Estimates from a network trained on simulations for known or invented materials.

With ML-HSE06, we obtain for MgMnBr6 in #162 an estimated band gap E_g of 1.1 eV.

With ML-HSE06, we obtain for C4H6S3 in #14 an estimated band gap E_g of 3.7 eV.

With ML-HSE06, we obtain for Sr3TaF11 in #14 an estimated band gap E_g of 7.4 eV.

With ML-DD-r2SCANH with spin-orbit coupling, we obtain for Tl2GeS3 in #9 an estimated band gap E_g of 2.5 eV.

Calculations on ZnCuRh2F10 in #187 with ML-HSE06 yield an estimated band gap E_g of 2.1 eV.

Calculations on Zn15SnNb8N24 in P1 with ML-HSEsol yield an estimated band gap E_g of 1.6 eV.

With ML-HSE06, we obtain for C2H2AgN3 in #2 an estimated band gap E_g of 4.4 eV.

With ML-HSE06, we obtain for Y9Hf9Sc2N17 in R3c an estimated band gap E_g of 0.0 eV.

With ML-DD-r2SCANH with spin-orbit coupling, we obtain for CaAl2HfO6 in Pbca an estimated band gap E_g of 8.3 eV.

With ML-HSE06, we obtain for Na2BaCeF8 in #119 an estimated band gap E_g of 4.6 eV.

With ML-HSE06, we obtain for Rb6Li6Mn4Br18F7 in #8 an estimated band gap E_g of 0.9 eV.

With ML-HSE06, we obtain for Li3Mg2In6Cu3S14 in C2 an estimated band gap E_g of 2.1 eV.

Calculations on K6MgBr4Cl4 in #148 with ML-HSE06 yield an estimated band gap E_g of 5.7 eV.

With ML-HSE06, we obtain for Se22H20Ag2F6N4O6S2 in P-1 an estimated band gap E_g of 2.2 eV.

With ML-HSE06, we obtain for Th3Ga2S2 in #166 an estimated band gap E_g of 0.0 eV.

Calculations on ZrInAgSn3Se5S6 in P-3m1 with ML-HSE06 yield an estimated band gap E_g of 0.4 eV.

With ML-HSE06, we obtain for CsYScS3 in #63 an estimated band gap E_g of 0.0 eV.

With ML-HSE06, we obtain for NbNi2Te3 in #11 an estimated band gap E_g of 0.0 eV.

Calculations on CePO4 in #180 with ML-HSE06 yield an estimated band gap E_g of 4.5 eV.

With ML-HSE06, we obtain for Cu3TiTa3O11 in #167 an estimated band gap E_g of 2.5 eV.

With ML-evGW0, we obtain for RbGe2N3 in Cmc21 an estimated band gap E_g of 3.8 eV.

With ML-DD-r2SCANH, we obtain for PtSi64 in #166 an estimated band gap E_g of 0.9 eV.

With ML-HSE06, we obtain for LaEuTlCuO7 in #82 an estimated band gap E_g of 1.8 eV.

Calculations on Ca2ScTaO6 in P21/m with ML-HSE06 yield an estimated band gap E_g of 5.0 eV.